formula; symmetry; theory; interband ε2 (3 eV)
NaCo2Se2; I4/mmm; ML-r2SCAN; 5.2
LaZr4BTeC3; P-6m2; ML-r2SCAN; 11
Sc2MgGe; Amm2; ML-r2SCAN; 11
Mg3Rh3Sn; R-3m; ML-r2SCAN; 9
Zn12Ni2Ag3HgAu10; Pm; ML-r2SCAN; 9
YAgSn; Pnma; ML-r2SCAN; 14
Ta19Ga2Co3Si6Ni; Pmm2; ML-r2SCAN; 18
Mg5Pd6P; Cmmm; ML-r2SCAN; 8
La2CuC2; I4/mmm; ML-r2SCAN; 7.0
VRh2Co; Amm2; ML-r2SCAN; 27
Hf3NbAl8; R3m; ML-r2SCAN; 19
La2Mg4NiAg; P4mm; ML-r2SCAN; 8